crystal	symmetry	system	functional	electron affinity χ [eV]
Ba2TeO5(101)	No. 62	from the bulk band edges	ML-r²SCAN	1.77